Surrogate-model predictions

formula & symmetry & case & functional & result \\
\hline
anatase TiO2 & - & F on O moving with a neighbouring V_O in the +1 charge state & surrogate r2SCAN & migration barrier 2.22 eV \\
cubic BN & - & interstitially diffusing Cr, q = +1 & surrogate r2SCAN & diffusion barrier 1.81 eV \\
4H-SiC & - & interstitially diffusing Mn, q = +3 & ML-r2SCAN & long-range migration barrier 2.82 eV \\
HfO2 & P21/c & interstitial B diffusion, monoclinic, charge +1 & ML-predicted r2SCAN & hopping barrier for long-range diffusion 1.45 eV \\
SiO2 & P3221 & migration of interstitial hydrogen, α-quartz, charge -1 & ML-predicted HSE06 & kinetic barrier to long-range diffusion 0.76 eV \\
Al2O3 & C2/m & -1 state of the Ta_Al–V_Al complex, θ-phase & ML-r2SCAN & rate-limiting migration barrier 2.83 eV \\
C & - & S substituting C and migrating via a C vacancy [-1], diamond-cubic & ML-predicted HSE06 & long-range migration barrier 7.09 eV \\
ZrO2 & - & mobile interstitial Ni [+2], tetragonal & surrogate r2SCAN & migration enthalpy 2.25 eV \\
fluorite-type NiSi2 & - & Mo_Si–V_Si complex & ML-predicted r2SCAN & migration barrier 1.99 eV \\
ZrSiO4 & I41/amd & +1 state of Al_int, zircon-type & ML-r2SCAN & energy barrier for diffusion (excluding formation) 1.27 eV \\
InGaZnO4 & P2/m & interstitially diffusing Fe, q = 0, ordered crystalline & estimated r2SCAN & hopping barrier for long-range diffusion 0.59 eV \\
AlAs & F-43m & Zr migration by the interstitial mechanism, zinc-blende, charge +1 & estimated HSE06 & long-range migration barrier 2.18 eV \\
LaAlO3 & - & +2 state of mobile interstitial Sr, rhombohedral & surrogate r2SCAN & migration barrier 1.89 eV \\
Si & Fd-3m & interstitial W diffusion, diamond-cubic, charge 0 & ML-r2SCAN & migration energy 1.97 eV \\
Si3N4 & - & Hf in interstitial configuration carrying total charge +1, β-phase & ML-r2SCAN & migration barrier 0.64 eV \\
In0.5Ga0.5As, with In and Ga in alternate (001) planes (the real alloy is mostly random) & - & diffusing Hf interstitials in charge state +4 & ML-estimated r2SCAN & rate-limiting migration barrier 1.62 eV \\